Output of a DFT surrogate for real and hypothetical materials (not first-principles results)

[ML-r²SCAN] tetragonal KCaH2F (P4/mmm, #123): formation energy per atom = -1.54 eV atom⁻¹
[ML-r²SCAN] TiV2Pt (P42/mmc): formation energy per atom = -0.57 eV atom⁻¹
[ML-r²SCAN] orthorhombic intermetallic Mg2Ag9Au (Pmc21, #26): formation energy per atom = -0.11 eV atom⁻¹
[ML-HSE] monoclinic Y8GeTe2S12 (P21, #4): formation energy per atom = -1.97 eV atom⁻¹